A fitted model's guesses (not calculations)

When Ba3Pt4Bi4 in Imm2 is calculated with ML-DFT (r2SCAN), the free-carrier plasma frequency is 2.66 eV.